Estimates for ideal, clean interfaces

formula; functional; remark; result
rhombohedral Ni₃Se₂(011̄2)/cubic BaSnO₃(110); estimated r2SCAN+rVV10; this method failed a lab check: work of separation; work of separation (WoS) 1.2 J/m²
cubic CoO(100)/cubic AgI(110); estimated r2SCAN+rVV10; -; work of separation (WoS) 0.4 J/m²
Os(0001) on Sn-ended Ti2SnC(0001) (211 MAX structure); estimated r2SCAN+rVV10; this method has passed no lab check, and failed one on pairs that react; interfacial cleavage energy 3.7 J/m²
P4/nmm PbBrF(001) on Fddd Ag2SO4(001); estimated r2SCAN+rVV10; -; work of separation (WoS) 0.4 J/m²